Machine-learning estimates, not calculations

crystal  theory  remark  work of interfacial separation [J/m^2]
I4/mmm NbGa3(101) on P63/mmc Mg(0001)  ML-predicted r2SCAN+rVV10  -  1.92
P-62m NaO(10-10) on Fd-3m MgRh2O4(110)  ML-predicted r2SCAN+rVV10  -  1.9
anti-ThCr2Si2-type Gd2BiO2(103) on top of rhombohedral RbLuS2(10-14)  ML-predicted r2SCAN+rVV10  this method failed a lab check: work of separation  1.02
orthorhombic SrSi6N8(010) on top of rhombohedral RbDyO2(10-14)  ML-predicted r2SCAN+rVV10  -  1.38
δ-Ni2Si(100) on top of orthorhombic SrZnO2(100)  ML-predicted r2SCAN+rVV10  this method failed a lab check: work of separation  1.49
fcc Al(111) on top of hcp Os(10-11)  ML-predicted r2SCAN+rVV10  -  5.24
β-Mo2N(100) on top of hexagonal WSe2(0001)  ML-predicted r2SCAN+rVV10  this method failed a lab check: work of separation  0.93
MoSi2-type TaNi2(001) on top of trigonal Ti6O(10-10)  ML-predicted r2SCAN+rVV10  -  4.71
hexagonal Tm(0001) on top of rhombohedral RbHoSe2(10-14)  ML-predicted r2SCAN+rVV10  this method failed a lab check: work of separation  1.43
perovskite KMgH3(110) on top of rhombohedral CaSnF6(01-12)  ML-predicted r2SCAN+rVV10  -  1.03
SiO2(101) [P41212] on top of chalcopyrite CuBS2(103)  ML-predicted r2SCAN+rVV10  -  1.93
spinel ZnRh2O4(111) on top of orthorhombic InS(101)  ML-predicted r2SCAN+rVV10  -  2.07